These calculated values have been blurred a little, so none is exact

| Formula | Symmetry | Case | Method | Remark | Result |
|---|---|---|---|---|---|
| anatase TiO2 | I41/amd | single F atom replacing O paired with substitutional F on the O site at nearest-neighbour distance | approximate HSE06 | - | binding energy when E_F lies at mid-gap -0.09 eV |
| cubic In2O3 | - | Ga on In's site next to a vacancy of In | approximate HSE06 | - | energy lowering upon pairing, Ga_In(0) + v_In(-1) → Ga_In–v_In(-1) 0.39 eV |
| ZB InP | - | Se on P's site next to Sn on In's site | approximate HSE06 | - | stabilization energy of the pair in Se_P(+1) + Sn_In(+1) + 2 e⁻ → Se_P–Sn_In(0) -0.25 eV |
| 3C-SiC | - | N replacing a C atom beside Al substituting for Si | approximate HSE06 | Al_Si(0) may not be converged | neutral complex dissociation energy 2.69 eV |
| monoclinic ZrO2 | - | Y substituting for Zr beside a Si atom occupying a Zr site | approximate HSE06 | - | E_B (neutral) 1.12 eV |
| β-Ga2O3 | - | complex of Ge at a Ga site and Zr replacing a Ga atom | approximate HSE06 | - | binding energy (positive if they attract) (Fermi level at mid-gap) -0.43 eV |
| alpha-GaN | - | Zn-on-Ga substitution as a nearest neighbour of Mg at a site normally held by Ga | approximate HSE06 | - | binding energy (Fermi level at the conduction band's bottom) -0.24 eV |
| monoclinic HfO2 | - | Zr on the Hf sublattice next to one Zr atom in place of a host Hf atom | approximate HSE06 | - | fixed-charge binding energy for Zr_Hf(0) + Zr_Hf(0) → Zr_Hf–Zr_Hf(0) -0.47 eV |
| rhombohedral LaAlO3 | - | 1NN complex of the Al monovacancy with an interstitial H atom | approximate HSE06 | the host may rearrange around v_Al–H_i(0); the host may rearrange around v_Al(-1) | binding energy (positive if they attract) (v_Al(-1) + H_i(+1) → v_Al–H_i(0)) 2.36 eV |
| hexagonal La2O3 | - | Ge_La substitutional defect as a nearest neighbour of Hf at a site normally held by La | approximate HSE06 | - | equilibrium binding energy at the host's own trapped hole's level 0.31 eV |
| zinc-blende GaAs | F-43m | nearest-neighbour configuration of a single H interstitial and Mg on the Ga sublattice | approximate HSE06 | - | binding energy of the pair in charge state -2 0.17 eV |
| Hf0.5Zr0.5O2 in hafnia's polar orthorhombic form, with Hf and Zr in alternate (001) planes | - | substitutional C on the O sublattice next to an Y_Zr substitution | approximate HSE06 | the host may rearrange around C_O(+4) | Fermi-level-dependent binding energy at mid-gap 0.57 eV |